Machine-learning estimates, not calculations

I4/mcm Cr5B3(101) on Fm-3m DyH2(110)
functional: surrogate r2SCAN+rVV10
interface separation energy: 3 J/m²

rock-salt holmium arsenide (100) with a fcc nickel(111) overlayer
functional: surrogate r2SCAN+rVV10
interface separation energy: 2.4 J/m²

bismuth(0001)/β-NaFeO2-structured lithium gallate (100)
functional: surrogate r2SCAN+rVV10
remark: this method failed a lab check: a work of adhesion's change between two substrates
work of interfacial separation per unit area: 0.6 J/m²

rhombohedral boron subarsenide (01-12) with a tetragonal tin(110) overlayer
functional: surrogate r2SCAN+rVV10
remark: this method failed a lab check: work of separation
interface separation energy: 2.1 J/m²

L12 ThRh3(111) with a cubic Co2MnSi(111) overlayer
functional: surrogate r2SCAN+rVV10
interface separation energy: 3.9 J/m²

CaFe2O4-type strontium yttrium oxide (001) with a fcc nickel(100) overlayer
functional: surrogate r2SCAN+rVV10
remark: this method failed a lab check: work of separation
interface separation energy: 1.6 J/m²

orthorhombic Zr2Se(100) with a fcc rhodium(100) overlayer
functional: surrogate r2SCAN+rVV10
interface separation energy: 3.9 J/m²

cubic lanthanum dihydride (111) with a monoclinic tantalum triselenide (001) overlayer
functional: surrogate r2SCAN+rVV10
interface separation energy: 1.9 J/m²

potassium(110)/olivine-structured beryllium aluminate (101)
functional: surrogate r2SCAN+rVV10
remark: this method failed a lab check: a work of adhesion's change between two substrates
work of interfacial separation per unit area: 0.8 J/m²

P63/mmc V2AlC(0001) on Pm-3m YbPd(111)
functional: surrogate r2SCAN+rVV10
interface separation energy: 3.4 J/m²

orthorhombic thorium diselenide (001) with a B27-TiB(101) overlayer
functional: surrogate r2SCAN+rVV10
remark: this method failed a lab check: work of separation
interface separation energy: 2.4 J/m²

orthorhombic dinickel germanide (100) with a hcp osmium(0001) overlayer
functional: surrogate r2SCAN+rVV10
interface separation energy: 3.7 J/m²

monoclinic molybdenum dioxide (010) with a B2 TiRe(111) overlayer
functional: surrogate r2SCAN+rVV10
interface separation energy: 2.9 J/m²

C2/m Nb6C5(11-1) on C2/c BiVO4(11-1)
functional: surrogate r2SCAN+rVV10
remark: this method failed a lab check: work of separation
interface separation energy: 2.3 J/m²

orthorhombic barium chloride (100) with an orthorhombic Ba5Sb4(100) overlayer
functional: surrogate r2SCAN+rVV10
interface separation energy: 0.8 J/m²

cubic xenon(110) with a hexagonal ruthenium(10-11) overlayer
functional: surrogate r2SCAN+rVV10
remark: this method failed a lab check: work of separation
interface separation energy: 0.3 J/m²